Machine-learning estimates for possibly hypothetical materials (not first-principles results):

Calculations on Cmc21 Al4CO4(110) on Pm-3n W(100) with ML-r2SCAN+rVV10 (remark: this method failed a lab check) yield a work of separation of 2.41 J/m². With ML-r2SCAN+rVV10, we obtain for the CsAu(100) [Pm-3m]/Ge2Sb2Te5(0001) [P-3m1] interface (remark: this method failed a lab check) a work of separation of 0.45 J/m². With ML-r2SCAN+rVV10, we obtain for the AlGaAs2(001) [P-4m2] [zincblende (100)]/PtSn(10-10) [P6_3/mmc] interface (remark: this method failed a lab check) a work of separation of 1.27 J/m². With ML-r2SCAN+rVV10, we obtain for Fm-3m Ar(111) on Cmce KO(111) (remark: this method failed a lab check) a work of separation of 0.12 J/m². With ML-r2SCAN+rVV10, we obtain for the Nb3Si(100) [P4_2/n]/SrCaGe(001) [Pnma] interface (remark: this method failed a lab check) a work of separation of 2.02 J/m². With ML-r2SCAN+rVV10, we obtain for the GaF3(10-14) [R-3c]/GaAs(110) [F-43m] interface (remark: this method failed a lab check) a work of separation of 0.86 J/m². With ML-r2SCAN+rVV10, we obtain for the Th(111) [Fm-3m]/ZnAl2S4(100) [Fd-3m] interface (remark: this method failed a lab check) a work of separation of 2.17 J/m². With ML-r2SCAN+rVV10, we obtain for P213 RuGe(100) on I-4 InPS4(100) (remark: this method failed a lab check) a work of separation of 1.16 J/m². Calculations on the Si(100) [Fd-3m]/Zr3Si(100) [P4_2/n] interface with ML-r2SCAN+rVV10 (remark: this method failed a lab check) yield a work of separation of 3.45 J/m². Calculations on the CuGaS2(110) [I-42d]/MgSiAs2(001) [I-42d] interface with ML-r2SCAN+rVV10 (remark: this method failed a lab check) yield a work of separation of 0.94 J/m². With ML-r2SCAN+rVV10, we obtain for the HfS3(001) [P2_1/m]/CdSnAs2(110) [I-42d] interface (remark: this method failed a lab check) a work of separation of 0.24 J/m². With ML-r2SCAN+rVV10, we obtain for the RbAu(110) [Pm-3m]/PtO2(100) [Pnnm] interface, lattice match 2 (remark: this method failed a lab check) a work of separation of 1.71 J/m². Calculations on the V6C5(0001) [P3_112]/Ba3GeO(010) [Pnma] interface with ML-r2SCAN+rVV10 (remark: this method failed a lab check) yield a work of separation of 1.52 J/m². Calculations on the PbSe(110) [Fm-3m]/Sr3SiO(010) [Pnma] interface with ML-r2SCAN+rVV10 (remark: this method failed a lab check) yield a work of separation of 1.18 J/m². Calculations on the InF3(10-14) [R-3c]/Sr2Ge(001) [Pnma] interface with ML-r2SCAN+rVV10 (remark: this method failed a lab check) yield a work of separation of 2.42 J/m². Calculations on Fdd2 Sr3P4(110) on R-3c CaCO3(10-14) with ML-r2SCAN+rVV10 (remark: this method failed a lab check) yield a work of separation of 0.74 J/m². With ML-r2SCAN+rVV10, we obtain for the Ni3B(010) [Pnma]/MgSc2S4(110) [Fd-3m] interface (remark: this method failed a lab check) a work of separation of 2.07 J/m². Calculations on the CdZnTe2(001) [P-4m2] [zincblende (100)]/MnAs(10-10) [P6_3/mmc] interface with ML-r2SCAN+rVV10 (remark: this method failed a lab check) yield a work of separation of 0.66 J/m². Calculations on the RuAl(110) [Pm-3m]/Mg2Si(111) [Fm-3m] interface with ML-r2SCAN+rVV10 (remark: this method failed a lab check) yield a work of separation of 2.16 J/m². Calculations on the SnO2(100) [P4_2/mnm]/CsAu(110) [Pm-3m] interface with ML-r2SCAN+rVV10 (remark: this method failed a lab check) yield a work of separation of 0.79 J/m². Calculations on the Ag2SO4(111) [Fddd]/GeO2(10-10) [P3_121] interface with ML-r2SCAN+rVV10 (remark: this method failed a lab check) yield a work of separation of 1.38 J/m². Calculations on the NiMnSb(100) [F-43m]/Hf3Ge(100) [P4_2/n] interface with ML-r2SCAN+rVV10 (remark: this method failed a lab check) yield a work of separation of 3.91 J/m². With ML-r2SCAN+rVV10, we obtain for the YSi2(11-20) [P6/mmm]/SnS(100) [Pnma] interface (remark: this method failed a lab check) a work of separation of 0.60 J/m². Calculations on the PtSi(101) [Pnma]/SiO2(01-11) [P3_221] interface, lattice match 3 with ML-r2SCAN+rVV10 (remark: this method failed a lab check) yield a work of separation of 1.48 J/m².